Machine-learning estimates, not calculations

1. film of cobalt distannide (100) [I4/mcm] on molybdenum ditelluride (0001) [P63/mmc]: ML-r²SCAN+rVV10 (remark: this method failed a lab check: work of separation) interface separation energy 0.5 J m-2
2. film of trititanium aluminide (0001) [P63/mmc] on Ti3InN(111) [Pm-3m]: ML-r²SCAN+rVV10 interface separation energy 4.7 J m-2
3. film of Co2MnSi(110) [Fm-3m] on zinc oxide (11-20) [P63mc]: ML-r²SCAN+rVV10 (remark: this method failed a lab check: work of separation) interface separation energy 1.6 J m-2
4. copper(001) deposited on V-terminated trivanadium silicide (001): ML-r²SCAN+rVV10 (remark: this method has passed no lab check, and failed one on pairs that react) work of interfacial separation per unit area 3.7 J m-2
5. film of sodium bromide (100) [Fm-3m] on platinum diphosphide (100) [Pa-3]: ML-r²SCAN+rVV10 interface separation energy 0.4 J m-2
6. film of YCu5(10-10) [P6/mmm] on Nb3Si(100) [P42/n]: ML-r²SCAN+rVV10 interface separation energy 3.2 J m-2
7. film of V3B2(201) [P4/mbm] on lanthanum yttrium oxide (100) [Pnma]: ML-r²SCAN+rVV10 (remark: this method failed a lab check: work of separation) interface separation energy 2.4 J m-2
8. film of indium(101) [I4/mmm] on antimony(0001) [R-3m]: ML-r²SCAN+rVV10 interface separation energy 0.5 J m-2
9. film of tantalum hemicarbide (10-10) [P-3m1] on RbLuSe2(10-14) [R-3m]: ML-r²SCAN+rVV10 (remark: this method failed a lab check: work of separation) interface separation energy 1.3 J m-2
10. F-43m BeTe(110) on Ia-3 Lu2O3(110): ML-r²SCAN+rVV10 interface separation energy 0.6 J m-2
11. film of gallium(001) [Cmce] on titanium carbide (100) [Fm-3m]: ML-r²SCAN+rVV10 interface separation energy 2 J m-2
12. C2/m Ni3Sn4(100) on Pm-3m YMg(110): ML-r²SCAN+rVV10 interface separation energy 2.9 J m-2
13. film of Sr4As2O(001) [I4/mmm] on sodium fluoride (100) [Fm-3m]: ML-r²SCAN+rVV10 interface separation energy 0.4 J m-2
14. film of protactinium nitride (111) [Fm-3m] on TiW(110) [Fd-3m] [bcc (110)]: ML-r²SCAN+rVV10 interface separation energy 3.8 J m-2
15. film of dititanium carbide (110) [Fd-3m] on LaNi2(110) [Fd-3m]: ML-r²SCAN+rVV10 interface separation energy 3.6 J m-2
16. film of ZrRh3(110) [Pm-3m] on aluminum nitride (11-20) [P63mc]: ML-r²SCAN+rVV10 (remark: this method failed a lab check: work of separation) interface separation energy 2.5 J m-2